Estimated by a model fitted to DFT

With surrogate r²SCAN+rVV10, we obtain for tetragonal Ti₂N(110) on orthorhombic CoB(210) an interfacial work of separation of 4.47 J/m².

With surrogate r²SCAN+rVV10, we obtain for Fm-3m SnTe(110) on Pnnm RuSb2(110) an interfacial work of separation of 0.72 J/m².

With surrogate r²SCAN+rVV10, we obtain for Sr(111) deposited on trigonal boria-type B₂O₃(011̄1) (remark: this method failed a lab check: a work of adhesion's change between two substrates) an interfacial work of separation of 0.54 J/m².

With surrogate r²SCAN+rVV10, we obtain for Tl(0001) deposited on wurtzite-type BeO(112̄0) (remark: this method failed a lab check: a work of adhesion's change between two substrates) an interfacial work of separation of 0.39 J/m².